FeInNi [Imma], (107) face by ML-DFT-r2SCAN => work function 4.35 eV
W3Zr4 [I4/mmm], (105) face by ML-DFT-r2SCAN => work function 3.86 eV
AgFe3Ti2 [P-3m1], (11-20) face by ML-DFT-r2SCAN => work function 4.36 eV
ScCu4Ge [Cmmm], (041) surface by ML-DFT-r2SCAN => work function 4.17 eV